# Predictions of a model fitted to DFT for materials that may not exist (not calculations)

* orthorhombic HgCeRbO3 (Cmmm, orthorhombic): ML-HSE predicted energy band gap 1.5 eV
* rhombohedral Ir2HgMgF12 (R-3, rhombohedral): ML-r²SCAN hole effective mass mh* 17 mₑ
* PbNbSe(AsSe4) (C2/m), (001) surface, from the bulk band edges: ML-HSE VBM depth below vacuum 5.3 eV
* non-crystalline tin tungsten aluminum oxide (W/(Sn+W+Al) = 0.25, Al/(Sn+W+Al) = 0.19): ML-r²SCAN with HSE06's shift (remark: a learned potential made the glass; this method failed a lab check) predicted optical band gap Eg from the Tauc plot 3.7 eV
* non-crystalline Sc–Sb–Te–Se (9 at.% Sc, 24 at.% Sb, 63 at.% Te and 4 at.% Se): ML-r²SCAN+D3 (remark: a learned potential made the glass) formation energy per atom (ΔEf) -0.1 eV/atom
* monoclinic Y2LaSrO7 (P21/c, monoclinic): ML-r²SCAN+U and HSE06 static εr 15
* triclinic ZnAu4Pd7 (P-1, triclinic): ML-r²SCAN formation enthalpy -0.2 eV/atom
* interface of Al0.4375In0.5625P with Ga0.0625Al0.9375Sb on In0.6875Ga0.3125As(001): ML-HSE06 + spin-orbit coupling (remark: this method failed a lab check) VBM of the first layer relative to the second layer -0.9 eV